Estimated by a model fitted to DFT

| Formula | Theory | Remark | Work of separation W_sep [J/m^2] |
|---|---|---|---|
| P6222 NbGe2(0001) on I-42d AgInSe2(110) | surrogate r²SCAN+rVV10 | this method failed a lab check: work of separation | 1.26 |
| I4/mcm Nb5Ge3(110) on Imm2 Cu2SnTe3(121) | surrogate r²SCAN+rVV10 | - | 2.68 |
| tetragonal MoO2(100) deposited on tetragonal Ti5Se4(100) | surrogate r²SCAN+rVV10 | - | 1.67 |
| tetragonal Ti5Si4(001) deposited on hexagonal AuSn(10-11) | surrogate r²SCAN+rVV10 | - | 2.79 |